Neural-network predictions for materials that may not exist (not calculations):

| Compound | Theory | Remark | Hole barrier from the first layer into the second [eV] |
|---|---|---|---|
| GaSb/In0.3125Al0.6875As0.5Sb0.5 on AlSb(001) | ML-HSE06+SOC | this method failed a lab check | 0.5 |